Output of a DFT surrogate for known or invented materials (not first-principles results)

NbZnO3F (P21/m) by ML-r2SCAN+U => me* 2.59 m_0
Zr2Cu on β-Ga2O3(100) by ML-DFT-r2SCAN => interface energy per unit area -3.87 J m⁻²
LaNiAs5 (P4/mmm) by ML-DFT-r2SCAN => rigidity modulus 28.1 GPa
Zn4Pt2O9H2 (Cm) by ML-DFT-r2SCAN => effective mass (holes) 2.40 m_0
Au6Ca2Pt (Immm) by ML-DFT-r2SCAN => ωp 4.59 eV
a-Se0.39Ge0.31As0.18Ag0.12 by ML-r2SCAN+rVV10 (remark: a learned potential made the glass) => elastic modulus (E) 34.0 GPa
Ag8Y (I4/mmm), single Y ↔ Ag site swap, charge: 0 by ML-DFT-r2SCAN => formation energy of a close antisite pair 1.16 eV
V13Zn3 (010) surface (Amm2) by ML-DFT-r2SCAN => surface energy 2.20 J m⁻²
Sn2Co5Zn2Ta24 (001) surface (P42/mmc) by ML-DFT-r2SCAN => E_vac − EF 4.13 eV
TiN/Ge(110) Schottky junction by ML-DFT-r2SCAN => interface energy per unit area 1.91 J m⁻²
bilayer TaPdTe2 by ML-r2SCAN+rVV10 (remark: this method failed a lab check) => reversible work of separation per unit interface area 0.387 J m⁻²
Mg2Si (111) surface (Fm-3m) by ML-DFT-r2SCAN => ionisation energy 3.32 eV
ThSiPO2N3 (10-1) surface (P21/c), from the bulk band edges by ML-DFT-HSE06 => ionisation energy 6.47 eV
1L WSSe (S side down) in contact with Ti3C2Cl2 by ML-r2SCAN+rVV10 => unrelaxed interfacial cleavage energy 0.29 J m⁻²
Pt3Sn(111) on a rutile-structured ZnF2(100) substrate by ML-r2SCAN+rVV10 (remark: this method failed a lab check) => interfacial cleavage energy 0.49 J m⁻²
CuScS2 (P3m1), F on S's site by ML-r2SCAN with HSE06 band edges (remark: further charges may be stable) => trap level Et − Ev (+/0) 1.85 eV
tetragonal CuAlSe2(110)/tetragonal ZnP2(001) junction by ML-r2SCAN+rVV10 (remark: this method failed a lab check) => work of separation (WoS) 0.61 J m⁻²
LaFe2C3 (Cmcm), (101) surface by ML-r2SCAN+rVV10 => surface energy 1.62 J m⁻²
I4/mcm Co2B(110) on P4/nmm LaCuOSe(100) by ML-r2SCAN+rVV10 with HSE06 band edges (remark: this method failed a lab check) => electron barrier height 1.58 eV
Mo0.64W0.36 amorphous alloy by ML-DFT-r2SCAN (remark: a learned potential made the glass; the modulus is about 15% above a fully relaxed glass's) => elastic modulus (E) 192 GPa
Ag5Y (F-43m) by ML-DFT-r2SCAN => rigidity modulus 28.8 GPa
V11Sb2 (R-3m) by ML-DFT-r2SCAN => estimated band gap 0.00 eV
NiThGe (10-12) surface (P63/mmc) by ML-DFT-r2SCAN => surface energy 1.29 J m⁻²
amorphous Mg60La40 oxide by ML-r2SCAN+rVV10 (remark: a learned potential made the glass) => gravimetric density 4.77 g/cm³